| Crystal | Functional | Remark | Static dielectric constant |
|---|---|---|---|
| amorphous hafnium tantalum yttrium oxide (Hf0.5Ta0.28Y0.22O2.03) | ML-DFT (r2SCAN) | a learned potential made the glass | 19 |
| a-B0.286C0.066N0.648:H (9 at.% H, ρ = 2.951 g/cm³) | ML-DFT (r2SCAN) | a learned potential made the glass | 7.1 |
| a-S-Se-Si (46 at.% Se and 6 at.% Si, balance S) | ML-DFT (r2SCAN) | a learned potential made the glass | 5.8 |
| amorphous magnesium aluminum silicon oxide (Mg0.46Al0.29Si0.25O1.395) | ML-DFT (r2SCAN) | a learned potential made the glass | 8 |